Surrogate-model predictions

{"compound": "P42/mnm CoF2(100) on F-43m CdTe(100)", "method": "ML-r²SCAN+rVV10", "ideal work of separation (W_sep) [J m-2]": 0.4}
{"compound": "Th(100)/MgI2(0001)", "method": "ML-r²SCAN+rVV10", "remark": "this method failed a lab check: work of separation", "ideal work of separation (W_sep) [J m-2]": 0.3}